Estimates for ideal, clean interfaces

Task: estimate the estimated r2SCAN+rVV10 result for P6222 NbGe2(10-10) on Pm-3m HfRu(100).
Answer: ideal work of separation (W_sep) 4.09 J/m2

Q: What does estimated r2SCAN+rVV10 give for a Nb2C(201)/LaOBr(001) junction (remark: this method failed a lab check: work of separation)?
A: The ideal work of separation (W_sep) is 0.46 J/m2.

Q: What does estimated r2SCAN+rVV10 give for a LaSn3(100)/TaTe4(100) junction?
A: The ideal work of separation (W_sep) is 1.16 J/m2.

Q: What does estimated r2SCAN+rVV10 give for R-3 Mo3Te4(10-11) on P42/mnm RuO2(110)?
A: The ideal work of separation (W_sep) is 0.86 J/m2.

Task: estimate the estimated r2SCAN+rVV10 result for P63/mmc Zr(10-10) on I4/mcm Hf2Ge(101).
Answer: ideal work of separation (W_sep) 3.71 J/m2

Task: estimate the estimated r2SCAN+rVV10 result for a PtCoO2(0001)/LaSeF(0001) junction (remark: this method failed a lab check: work of separation).
Answer: ideal work of separation (W_sep) 1.55 J/m2

Task: estimate the estimated r2SCAN+rVV10 result for a perovskite CaSnO3(010)/SrHfO3(010) junction.
Answer: ideal work of separation (W_sep) 3.22 J/m2

Task: estimate the estimated r2SCAN+rVV10 result for the CuAu(101)/B-terminated aluminium diboride-type YB2(0001) interface (remark: this method has passed no lab check, and failed one on pairs that react).
Answer: separation work 3.74 J/m2